Surrogate-model predictions

monoclinic Ni3Sn4(001)/CrB-type NiB(111) junction | ML-r²SCAN+rVV10 | work of separation W_sep: 2.3 J m⁻²
monoclinic TiS3(001)/rhombohedral B6P(10-11) junction | ML-r²SCAN+rVV10 | work of separation W_sep: 1.5 J m⁻²
P6222 NbSi2(10-11) on P63/mmc V2AlC(0001) | ML-r²SCAN+rVV10 | work of separation W_sep: 4.6 J m⁻²
hexagonal Zr(0001)/rhombohedral Fe2O3(0001) junction | ML-r²SCAN+rVV10 (remark: this method failed a lab check: work of separation) | work of separation W_sep: 3.6 J m⁻²